W(110) in contact with Sc$_2$O$_3$(110) / ML-r²SCAN+rVV10 with HSE06 band edges / n-type Schottky barrier 1.75 eV